Q: What does ML-r2SCAN give for Ba3In4Ga2Ag9 (Pm)?
A: The B_0 is 52 GPa.

Q: What does ML-r2SCAN give for glassy Si0.51Hf0.4Al0.09O0.78N0.78 (remark: a learned potential made the glass)?
A: The low-frequency dielectric constant is 13.

Q: What does ML-r²SCAN with HSE06's shift give for glassy Te65Si20S15 (remark: a learned potential made the glass; this method failed a lab check)?
A: The estimated Tauc bandgap E_g is 0.8 eV.

Task: estimate the ML-r2SCAN result for SrPd3 (R-3m).
Answer: room-temperature resistivity 51 μΩ·cm